Compound, Space group, Method, Remark, ω_max(Γ) [cm⁻¹]
Y24Te6As2Se3S, C2/m, ML-r2SCAN+rVV10, without LO-TO splitting, 259
LaW2SbO9, C2/c, ML-r2SCAN, without LO-TO splitting, 989